These calculated values have been blurred a little, so none is exact

| Compound | System | Functional | (+1/+3) transition level above the valence band [eV] |
|---|---|---|---|
| monoclinic zirconia | La–N complex (La_Zr–N_O) | approximate hybrid DFT (HSE06) | 1.39 |